Estimated by a model fitted to DFT

Formula & Space group & Case & Functional & Result \\
\hline
monoclinic HfO2 & P21/c & Ta on Hf's site next to Ti on Hf's site & ML-predicted HSE06 hybrid DFT & E_b for Ta_Hf^1+ + Ti_Hf^0 -> (Ta_Hf–Ti_Hf)^1+ (> 0 is attractive) 0.08 eV \\
A-type La2O3 & - & complex formed by a Mn interstitial defect and substitutional Hf on the La site (Mn_i–Hf_La) & surrogate HSE06 hybrid DFT & E_b for Hf_La^1+ + Mn_i^1+ -> (Hf_La–Mn_i)^2+ (> 0 is attractive) 0.48 eV \\
β-Si3N4 & - & complex formed by substitutional Ga on the Si site and substitutional Be on the Si site (GaSi–BeSi) & ML-predicted HSE06 hybrid DFT & E_b for Be_Si^0 + Ga_Si^0 -> (Be_Si–Ga_Si)^0 (> 0 is attractive) 0.58 eV \\
cubic CdTe & - & complex formed by a H interstitial defect and substitutional Zr on the Cd site (H_i–Zr_Cd) & ML-HSE06 hybrid DFT & E_b for Zr_Cd^2+ + H_i^1- -> (Zr_Cd–H_i)^1+ (> 0 is attractive) 1.14 eV \\